Estimates for ideal, clean interfaces

Calculations on the β-silicon nitride-type Si3N4(10−10)/CoAl(110) interface with ML-predicted r2SCAN+rVV10 (remark: this method failed its lab check) yield a work of separation of 2.11 J/m².
With ML-predicted r2SCAN+rVV10, we obtain for MgAg(100) on top of LaOCl(001) (remark: this method failed a lab check: work of separation) a work of separation of 0.33 J/m².